Estimated by a model fitted to DFT

Y$_{4}$C$_{5}$(100)/NdHg(110) was studied in surrogate r2SCAN+rVV10, where its work of separation equals 1.58 J m-2.

Within surrogate r2SCAN+rVV10, a film of Ir(111) on ZrC(001) (rock salt structure) (remark: this method has passed no lab check, and failed one on pairs that react) is found to have a work of separation of 3.46 J m-2.

Within surrogate r2SCAN+rVV10, hexagonal Co(0001)/ScPd$_{3}$(100) is found to have a work of separation of 3.6 J m-2.